Rough figures, taken from calculations and perturbed at random.

With approximate r2SCAN+rVV10 with HSE06 band edges, the hole barrier from the lower sheet into the upper for a LaOBr/CdI2 heterobilayer (remark: this method failed a lab check: barrier for holes) is about 0.80 eV.
Approximate r2SCAN+rVV10 with HSE06 band edges hole barrier from the lower sheet into the upper for a Mo0.25W0.75S2/WSeS heterobilayer (remark: this method failed a lab check: barrier for holes): -0.73 eV.
For an In2Se3-oct/PtSe2 heterobilayer (remark: this method failed a lab check: barrier for holes), approximate r2SCAN+rVV10 with HSE06 band edges gives the hole barrier from the lower sheet into the upper as 0.84 eV.
Turning to a HfSe3/phosphorene heterobilayer (remark: this method failed a lab check: barrier for holes), the approximate r2SCAN+rVV10 with HSE06 band edges hole barrier from the lower sheet into the upper amounts to about 0.2 eV.
